{"formula": "Cd2TeSe", "sg": "I-42d, tetragonal", "case": "(1 0 6) surface", "xc": "ML-r2SCAN", "E_ads(H) from r2SCAN [eV]": 1.33}